These calculated values have been blurred a little, so none is exact

## HfZrO4 in Pc, La on Zr's site next to Ti on Hf's site, an ordered alloy
approximate HSE06 results
pair binding energy (neutral pair from neutral constituents, positive = bound): 0.73 eV

## monoclinic HfO$_{2}$ in P2$_{1}$/c, #14, S–Cu complex ($\mathrm{S_{O}}$–$\mathrm{Cu_{i}}$)
approximate HSE06 results
remark: S_O–Cu_i(+7) may not be converged; S_O–Cu_i(+6) may not be converged; the host may rearrange around S_O–Cu_i(+7); a level of S_O–Cu_i may be missing
(+7/+6) charge transition level above the VBM: 1.18 eV

## hexagonal La$_{2}$O$_{3}$, Ge–Si complex ($\mathrm{Ge_{La}}$–$\mathrm{Si_{La}}$)
approximate HSE06 results
pair binding energy (($\mathrm{Ge_{La}}$-$\mathrm{Si_{La}}$)$^{-2}$ formed from $\mathrm{Ge_{La}}^{-3}$ + $\mathrm{Si_{La}}^{+1}$, positive = bound): 0.79 eV

## diamond-cubic Ge in Fd-3m, Al on Ge's site next to S on Ge's site
approximate HSE06 results
pair binding energy (($\mathrm{Al_{Ge}}$-$\mathrm{S_{Ge}}$)$^{-1}$ formed from $\mathrm{Al_{Ge}}^{-1}$ + $\mathrm{S_{Ge}}^{0}$, positive = bound): 1.18 eV

## 4H-SiC, B–N complex ($\mathrm{B_{C}}$–$\mathrm{N_{C}}$)
approximate HSE06 results
pair binding energy (($\mathrm{B_{C}}$-$\mathrm{N_{C}}$)$^{0}$ formed from $\mathrm{B_{C}}^{-1}$ + $\mathrm{N_{C}}^{+1}$, positive = bound): 0.8 eV

## rutile TiO$_{2}$, vacancy-mediated Mg diffusion on the Ti sublattice, q = -6
approximate r2SCAN results
remark: 1 of the search's elastic bands or relaxations gave no result, which could hide a lower path; The guest and the vacancy have formal charges of one sign, so they may repel, and be kept together only by the definition
migration energy (E$_{m}$) for three-dimensional transport: 1.19 eV

## sinoite (Si$_{2}$N$_{2}$O), B–B complex ($\mathrm{B_{Si}}$–$\mathrm{B_{Si}}$)
approximate HSE06 results
(-1/-2) charge transition level above the VBM: 3.04 eV

## wurtzite GaN in P63mc, Fe on Ga's site next to P on N's site
approximate HSE06 results
pair binding energy (($\mathrm{Fe_{Ga}}$-$\mathrm{P_{N}}$)$^{+1}$ formed from $\mathrm{Fe_{Ga}}^{0}$ + $\mathrm{P_{N}}^{+1}$, positive = bound): 0.95 eV

## zinc-blende BAs, vacancy-mediated Ge diffusion on the B sublattice, q = -2
approximate r2SCAN results
migration energy (E$_{m}$) for three-dimensional transport: 3.98 eV

## beta-Si$_{3}$N$_{4}$ in P6$_{3}$/m, #176, C–P complex ($\mathrm{C_{N}}$–$\mathrm{P_{Si}}$)
approximate HSE06 results
pair binding energy (($\mathrm{C_{N}}$-$\mathrm{P_{Si}}$)$^{-2}$ formed from $\mathrm{C_{N}}^{-1}$ + $\mathrm{P_{Si}}^{-1}$, positive = bound): -0.06 eV

## 2H-MoS$_{2}$, Cl–Nb complex ($\mathrm{Cl_{S}}$–$\mathrm{Nb_{Mo}}$)
approximate HSE06 results
(0/-1) charge transition level above the VBM: 1.71 eV

## α-quartz SiO$_{2}$ in P3$_{2}$21, #154, C–Sn complex ($\mathrm{C_{O}}$–$\mathrm{Sn_{Si}}$)
approximate HSE06 results
pair binding energy (neutral pair from neutral constituents, positive = bound): 0.12 eV

## InGaZnO$_{4}$ in P2/m, #10, Sn–vacancy complex ($\mathrm{Sn_{Ga}}$–$\mathrm{V_{O}}$), atomically ordered alloy
approximate HSE06 results
pair binding energy (p-type limit, E$_{F}$ = E$_{v}$, positive = bound): -1.82 eV

## zinc-blende SiGe in F-43m, P on Si's site next to interstitial F, an ordered alloy
approximate HSE06 results
remark: P_Si(+1) can rearrange into a lower defect; F_i can rearrange into a lower defect
pair binding energy (neutral pair from neutral constituents, positive = bound): 1 eV

## zinc-blende AlAs, interstitial Mo ($\mathrm{Mo_{i}}$) diffusion, q = 0
approximate r2SCAN results
remark: At the highest saddle the closed shell isn't the lowest electronic state; If the spin changes on the way, to 4 unpaired electrons, the barrier in r2SCAN could be as low as 2.25 eV; If the spin changes on the way, to 4 unpaired electrons, the barrier in HSE06 could be as low as 2.22 eV; If the spin changes on the way, to 2 unpaired electrons, the barrier in r2SCAN in the smaller cell could be as low as 2.72 eV
migration energy (E$_{m}$) for three-dimensional transport: 3.28 eV

## wurtzite ZnO in P63mc, Cu on Zn's site next to Sn on Zn's site
approximate HSE06 results
(+2/+1) charge transition level above the VBM: 1.44 eV

## hexagonal BN, interstitial Cu ($\mathrm{Cu_{i}}$) diffusion, q = +1
approximate r2SCAN results
remark: The lowest form's or the saddle's largest moves, in the smaller cell and then in HSE06, add up to over 0.8 Å, so HSE06's value is less sure
energy barrier for migration within the (0 0 1) plane: 0.1 eV

## diamond (C), As–P complex ($\mathrm{As_{C}}$–$\mathrm{P_{C}}$)
approximate HSE06 results
remark: As_C–P_C(-1) has rearranged away from the named sites; the host may rearrange around As_C–P_C(-1)
pair binding energy (($\mathrm{As_{C}}$-$\mathrm{P_{C}}$)$^{-1}$ formed from $\mathrm{As_{C}}^{0}$ + $\mathrm{P_{C}}^{0}$ + e⁻, positive = bound): 2.71 eV

## wurtzite AlN, interstitial Hf ($\mathrm{Hf_{i}}$) diffusion, q = +4
approximate HSE06 results
remark: In r2SCAN a form with the displaced host atom further from the guest, or the host further rearranged, lies up to 0.6 eV below the lowest compact form
energy barrier for migration within the (0 0 1) plane: 1.69 eV

## fluorite CaF$_{2}$, calcium–fluorine divacancy ($\mathrm{V_{Ca}}$–$\mathrm{V_{F}}$)
approximate HSE06 results
(0/-1) charge transition level above the VBM: 1.77 eV

## β-Ga2O3 in C2/m, Hf on Ga's site next to Hf on Ga's site
approximate HSE06 results
pair binding energy (neutral pair from neutral constituents, positive = bound): -0.18 eV

## corundum (Al$_{2}$O$_{3}$), C–C complex ($\mathrm{C_{O}}$–$\mathrm{C_{O}}$)
approximate HSE06 results
remark: a level of C_O–C_O may be missing
pair binding energy (($\mathrm{C_{O}}$-$\mathrm{C_{O}}$)$^{+1}$ formed from $\mathrm{C_{O}}^{0}$ + $\mathrm{C_{O}}^{+1}$, positive = bound): 5.13 eV

## bixbyite Sc$_{2}$O$_{3}$, interstitial Zn ($\mathrm{Zn_{i}}$) diffusion, q = +2
approximate HSE06 results
migration energy (E$_{m}$) for three-dimensional transport: 0.66 eV

## bixbyite In$_{2}$O$_{3}$ in Ia$\bar{3}$, #206, O self-interstitial ($\mathrm{O_{i}}$)
approximate HSE06 results
(+1/0) charge transition level above the VBM: 1.05 eV